Machine-learning estimates, not calculations

Formula  Space group  Case  Theory  E$_{bind}$ for neutral defects (> 0 is attractive) [eV]
anatase titanium dioxide  I4$_1$/amd, tetragonal  nitrogen–beryllium complex (N$_\text{O}$–Be$_\text{Ti}$)  ML-predicted HSE06 hybrid DFT  3.39